# Neural-network predictions for possibly hypothetical materials

compound	symmetry	theory	density of states effective mass for electrons [m_e]
Br8 Cs2 Ge1 Hg2	C2/m, no. 12	ML-r2SCAN+rVV10	0.93
Ag1 S1 Se1 Y1	P3m1, no. 156	ML-r2SCAN	2.09
Ba3 In1 S6 Sm1	R-3c, no. 167	ML-r2SCAN+rVV10	0.60
Al2 O8 Si2 Sr1	C2/c, no. 15	ML-r2SCAN	0.47
Ge10 H24 N2 Ni1 O6	C2, no. 5	ML-r2SCAN+rVV10	7.3
C20H18HfO	P21	ML-r2SCAN+rVV10	6.9
Co1 Mn1 O16 Sr14	P4/mmm, no. 123	ML-r2SCAN+U	5.8
C16H8F4I2P2O2	P-1	ML-r2SCAN+rVV10	5.7
C2 Li2 Mg1 Se2	Pc, no. 7	ML-r2SCAN+rVV10	1.60
Si12H32Au2Cl8I2O6	P-1	ML-r2SCAN+rVV10	4.1
Bi2 Cd1 O6 Ti1	P1, no. 1	ML-r2SCAN	1.19
Cl6 Cs2 Mn1 Rb2	Pna21, no. 33	ML-r2SCAN+U+rVV10	0.42
I1 S1 Sc1	Pmmn, no. 59	ML-r2SCAN+rVV10	2.7
PtC4O2N2H10Cl2	P-1, no. 2	ML-r2SCAN+rVV10	6.2
Ba6PdTe5	C2/m	ML-r2SCAN+rVV10	2.32
Ca1 I1 O6 Sc1	C2, no. 5	ML-r2SCAN	0.84
NaLi2SbS4	I-42m	ML-r2SCAN+rVV10	1.27
Hf1 Mo1 O7 Zn2	P21, no. 4	ML-r2SCAN	4.9
Al2 B1 Be3 O15 Ta3	Cm, no. 8	ML-r2SCAN	2.7
Cl1 I1 Na2	I-42d, no. 122	ML-r2SCAN+rVV10	0.36
CuNi2Ti3(PO4)6	P1	ML-r2SCAN+U	13.1
O6 Se1 Ta1 Y1	Cm, no. 8	ML-r2SCAN	2.61
Ca1 Ni2 O4	I41/a, no. 88	ML-r2SCAN+U	3.1
brownmillerite Sr2ScGaO5	-	ML-r2SCAN	0.46